Estimates, from a fitted model

# ML-estimated formation enthalpy [eV/atom]; ML-estimated thermal conductivity [W/(m K)]; ML-estimated atomic volume [Å³ per atom]; ML-estimated highest Γ-point phonon frequency [cm⁻¹]
CrGa₈ is -0.10 16 17.12 239
Ca₃Sn₅ is -0.58 12 27.9 189
K0.19Cs0.81Cl is -2.29 0.68 35.9 138
Y3Si2H3O7 is -2.80 2.8 12.54 2059
Na2SeS3 is -0.72 1.0 23.8 422
Co1.98Mg0.02O3 is -1.28 14 9.09 669
Ce₂Nb₁₅Si₁₆ is -0.66 9 16.47 468
Pr3TaAl26Cu12 is -0.32 27 15.72 385
RbH₆C₅N₄ is -0.04 2.4 11.04 3176
InFeBr₆ is -0.86 1.0 29.7 256
Bi₂Te₀.₅₃O₂.₄₇ (space group #166) is -1.11 1.2 18.61 479
Li16.2558Co0.1642Si4 is -0.23 1.9 15.96 458
Cd₂AuBr₇ is -0.68 0.54 31.1 251
PCo₂Al is -0.62 7.8 11.44 417
Cs₂RbGaCl₆ is -2.03 0.51 32.4 325
Al₂Fe is -0.30 9 13.07 427